formula & space group & theory & result \\
\hline
BaBi2GeO5 & P4/mbm & ML-DFT (r2SCAN) & electronic part of the relative permittivity (ε_el) 5.81 \\
Mn2As2O5 & P-1 & ML-r2SCAN+U and HSE06 & electronic part of the relative permittivity (ε_el) 3.75 \\
C6H5Cl2NaO4S & P21/c & ML-r2SCAN+rVV10 and PBEsol+U & electronic part of the relative permittivity (ε_el) 2.81 \\
MgZrF6 & P-1 & ML-r2SCAN+U and HSE06 & electronic part of the relative permittivity (ε_el) 1.97 \\
SrCa2MgF8 & Pm & ML-hybrid DFT (HSE06) & electronic part of the relative permittivity (ε_el) 2.09 \\
CdBeSe2 & P-4m2 & ML-DFT (r2SCAN) & electronic part of the relative permittivity (ε_el) 6.14 \\
BaMg2As2 & P-3m1 & ML-DFT (r2SCAN) & r2SCAN high-frequency relative permittivity 7.86 \\
K3LaO4(OH)2·3H2O & C2/c & ML-DFT (r2SCAN) & electronic part of the relative permittivity (ε_el) 2.50 \\
ZnBSbO2F5 & P21/c & ML-hybrid DFT (HSE06) & electronic part of the relative permittivity (ε_el) 2.54 \\
K6Pt9Se4S8 & P1 & ML-r2SCAN and r2SCAN+rVV10 & electronic part of the relative permittivity (ε_el) 6.86 \\
Cs2CdHfS4 & Fddd & ML-DFT (r2SCAN) & r2SCAN high-frequency relative permittivity 3.67 \\
CaBe3O4 & Cmmm & ML-r2SCANh & electronic part of the relative permittivity (ε_el) 2.99 \\
Te2Se2O3 & C2 & ML-DFT (r2SCAN) & electronic part of the relative permittivity (ε_el) 7.30 \\
PTe & Cmc21 & ML-DFT (r2SCAN) & r2SCAN high-frequency relative permittivity 9.8 \\
Rb2Zr3OCl12 & R-3m & ML-DFT (r2SCAN) & electronic part of the relative permittivity (ε_el) 3.03 \\
ordered BaTe0.5Se0.5 & I-42d & ML-hybrid DFT (HSE06) & electronic part of the relative permittivity (ε_el) 5.05 \\
GaSb2Te3As & I-42d & ML-DFT (r2SCAN) & r2SCAN high-frequency relative permittivity 20.8 \\
Sr5SiSb2 & Pnma & ML-r2SCAN and r2SCAN+rVV10 & electronic part of the relative permittivity (ε_el) 10.1 \\
SrPHO2 & P4/mmm & ML-r2SCAN and HSE06 & electronic part of the relative permittivity (ε_el) 3.45 \\
Zn2CdSiInS3 & Cm & ML-DFT (r2SCAN) & electronic part of the relative permittivity (ε_el) 7.74 \\
Cu2CaZrSe4 & I-4 & ML-r2SCANh & electronic part of the relative permittivity (ε_el) 6.30 \\
Fr2O & Pnma & ML-hybrid DFT (HSE06) & electronic part of the relative permittivity (ε_el) 4.02 \\
LiYMn3O8 & Cm & ML-r2SCAN+U and HSE06 & electronic part of the relative permittivity (ε_el) 5.22 \\
Zn2SiGeP4 & I-4 & ML-DFT (r2SCAN) & r2SCAN high-frequency relative permittivity 10.0 \\
Sr4LaAl3O10 & P2/m & ML-DFT (r2SCAN) & r2SCAN high-frequency relative permittivity 3.30 \\
Mg2V2O7 & C2/m & ML-DFT (r2SCAN) & electronic part of the relative permittivity (ε_el) 4.11 \\
PIrO4 & P3m1 & ML-r2SCAN+U and HSE06 & electronic part of the relative permittivity (ε_el) 3.94 \\
Mg3W2H18 & R-3c & ML-hybrid DFT (HSE06) & electronic part of the relative permittivity (ε_el) 3.56 \\
Pb3Zn7Cl16 & Pm & ML-DFT (r2SCAN) & r2SCAN high-frequency relative permittivity 3.63 \\
SrSO4 & Pnma & ML-hybrid DFT (HSE06) & electronic part of the relative permittivity (ε_el) 2.59 \\
Sr2AlSbO5 & Ima2 & ML-r2SCAN+U and HSE06 & electronic part of the relative permittivity (ε_el) 3.59 \\
Rb2WO4 & C2/m & ML-hybrid DFT (HSE06) & electronic part of the relative permittivity (ε_el) 2.51 \\